Task: estimate the ML-HSE06+SOC result for the junction between ZnTe₀.₂₅Se₀.₇₅ and Zn₀.₅₆₂₅Cd₀.₃₁₂₅Mg₀.₁₂₅S₀.₃₁₂₅Se₀.₆₈₇₅ grown on ZnTe(001) (remark: this method failed a lab check).
Answer: electron barrier from the first layer into the second -0.2 eV

Task: estimate the ML-HSE06+SOC result for the junction between Ga₀.₇₅Al₀.₂₅As and Al₀.₈₇₅In₀.₁₂₅Sb grown on InAs(001) (remark: this method failed a lab check).
Answer: electron barrier from the first layer into the second 1.0 eV

Q: What does ML-HSE06+SOC give for InAs0.875Sb0.125/MgSe0.9375Te0.0625 on GaAs(110) (remark: this method failed a lab check)?
A: The electron barrier from the first layer into the second is 0.9 eV.

Task: estimate the ML-HSE06+SOC result for Al0.375Ga0.625As/Ge0.875Sn0.125 on GaAs(001) (remark: this method failed a lab check).
Answer: electron barrier from the first layer into the second -0.4 eV

Q: What does ML-HSE06+SOC give for the junction between In₀.₁₈₇₅Ga₀.₈₁₂₅As₀.₆₂₅Sb₀.₃₇₅ and Mg₀.₆₈₇₅Cd₀.₃₁₂₅Se grown on In₀.₃₁₂₅Ga₀.₆₈₇₅As(110) (remark: this method failed a lab check)?
A: The electron barrier from the first layer into the second is 0.2 eV.

Q: What does ML-HSE06+SOC give for In0.375Al0.1875Ga0.4375As/Al0.625Ga0.375As0.25Sb0.75 on InP(001) (remark: this method failed a lab check)?
A: The electron barrier from the first layer into the second is 0.7 eV.

Task: estimate the ML-HSE06+SOC result for the junction between AlSb and In₀.₁₈₇₅Al₀.₂₅Ga₀.₅₆₂₅Sb grown on In₀.₇Al₀.₃As(001) (remark: this method failed a lab check).
Answer: electron barrier from the first layer into the second 0.0 eV

Task: estimate the ML-HSE06+SOC result for the junction between GaP₀.₅As₀.₅ and Ga₀.₈₇₅In₀.₁₂₅As grown on Ge(110) (remark: this method failed a lab check).
Answer: electron barrier from the first layer into the second -0.3 eV